A fitted model's guesses.

According to ML-r2SCAN, CdCa₅O₆ (space group #12) has an εs of 16.